CaLaEuO4(001) (Pnma, No. 62) by ML-r2SCAN -> ionization potential 4.55 eV
CdZn3Te4(100) (Pmn21, No. 31) by ML-r2SCAN+rVV10 -> ionization potential 5.47 eV
C19H20Ru (P-1), (212) surface by ML-r2SCAN -> ionization potential 4.35 eV
Fr10Zn5Te6S4(0001) (P-6m2, No. 187) by ML-r2SCAN+rVV10 -> ionization potential 2.49 eV
IrGe4As3(100) (P1, No. 1) by ML-r2SCAN -> ionization potential 5.02 eV
Lu2USe6 (C2/c), (42-1) surface by ML-r2SCAN -> ionization potential 5.81 eV
K2PbRh2O6(100) (C2/m, No. 12) by ML-r2SCAN -> ionization potential 1.98 eV
Sr3ZnSi2O8 (C2/c), (10-1) surface by ML-r2SCAN -> ionization potential 5.91 eV